| formula | space group | case | theory | remark | result |
|---|---|---|---|---|---|
| Cu₃Ta₇O₁₉ | P2₁/m, no. 11 | - | ML-r2SCAN+U and HSE06 | - | optical dielectric constant 5.06 |
| LaPd3 on InAlP2(001) | - | - | ML-r2SCAN meta-GGA | - | specific interfacial energy -0.09 J/m² |
| β-Al₁.₂₅In₀.₂₅Ga₀.₅O₃/β-In₀.₅Al₁.₅O₃ heterojunction, strained to β-Al₀.₅Ga₁.₅O₃ (010) | - | - | an ML model of a dielectric-dependent hybrid + SOC | this method failed a lab check | valence band lineup (first layer measured from the second layer) 0.09 eV |
| ZrS₂ monolayer contacted by TiS₂ | - | - | ML-r2SCAN+rVV10 with HSE06 band edges | this method failed a lab check | Φ_Bn 0.86 eV |
| Zn2Al2Se5 | R3m | - | ML-r2SCAN+rVV10 | - | hole effective mass m_p* 0.90 m_0 |
| Cu₆Zn₅Ge | P2/m, no. 10 | - | ML-r2SCAN+rVV10 | - | bulk modulus B_0 139 GPa |
| LaY₄Sb₅ | Immm, no. 71 | - | ML-r2SCAN+rVV10 | - | predicted bandgap energy 0.00 eV |
| amorphous Zr₂₅.₅Hf₁₁.₄O₄₁.₆N₂₁.₅ | - | - | ML-r2SCAN with HSE06's shift | a learned potential made the glass; this method failed a lab check | predicted Tauc gap 3.32 eV |
| amorphous SiO2/HfO2 with an oxide layer of 50% In and 50% Tm | - | - | ML-r2SCAN meta-GGA | a learned potential made the glass; this method failed a lab check; the HfO2 is largely crystalline | gate threshold voltage shift -0.167 V |
| AuIn₂ contact on Ga₂AsSb(001) | - | - | ML-r2SCAN with HSE06 band edges | this method failed a lab check | Φ_Bn 0.22 eV |
| La₂Ga₄PdRh | C2/m, no. 12 | (010) slab | ML-r2SCAN meta-GGA | - | workfunction 3.74 eV |
| Bi₂MoO₅ | P1, no. 1 | (-111) slab | ML-RPBE | - | ΔE_C (RPBE) 3.76 eV |